Calculated results with some random noise added

According to approximate r2SCAN, diffusing Ta interstitials in the +5 charge state in α-Al2O3 (remark: 1 of the search's elastic bands or relaxations gave no result, which could hide a lower path; In r2SCAN a form with the displaced host atom further from the guest, or the host further rearranged, lies up to 0.3 eV below the lowest compact form) has a long-range migration barrier (along [0 0 1]) of 4.8 eV.
At the approximate HSE06 level, Al migration by the interstitial mechanism in TiO2 in P42/mnm (rutile, charge +3) shows a rate-limiting migration barrier (along [0 0 1]) of 0.35 eV.
At the approximate HSE06 level, vacancy-mediated N diffusion in ZnS in F-43m (zinc-blende, on S's site, paired with a vacancy of S, charge -1) (remark: The lowest form's or the saddle's largest moves, in the smaller cell and then in HSE06, add up to over 0.8 Å, so HSE06's value is less sure) shows a migration barrier (in all three dimensions) of 4.16 eV.